| crystal | symmetry | case | functional | remark | result |
|---|---|---|---|---|---|
| TlBr(100) grown on Ba3In2O6(001) | - | - | ML-r2SCAN+rVV10 with HSE06 band edges | - | valence-band edge of the film above that of the substrate 0.6 eV |
| VNi3 on O-terminated diamond(001) | - | - | ML-DFT (r2SCAN) | - | areal energy density of the interface -2.4 J/m2 |
| bilayer of NbNiSe4 | - | - | ML-r2SCAN+rVV10 | this method failed a lab check | work of adhesion 0.36 J/m2 |
| a-Sb65Ge7Te28 | - | - | ML-r2SCAN+rVV10 | a learned potential made the glass | density (d) 6.0 g/cm3 |
| InAsP (P fraction 0.3125)/GaAsSb (Sb fraction 0.625), strained to InAs (001) | - | - | ML-HSE06 with spin–orbit coupling | this method failed a lab check | valence-band edge of the first layer above that of the second layer -0.6 eV |
| cubic Hf3MgC | Pm-3m | (1 1 0) slab | ML-DFT (r2SCAN) | - | γ_surf 2.3 J/m2 |
| monoclinic Ca4Cu3Ga | Pm | - | ML-DFT (r2SCAN) | - | estimated VBM–CBM gap 0.0 eV |
| Pnnm RuSb2(010) on P63/mmc BaAgSb(0001), fit 2 | - | - | ML-r2SCAN+rVV10 | this method failed a lab check | interfacial work of separation 0.7 J/m2 |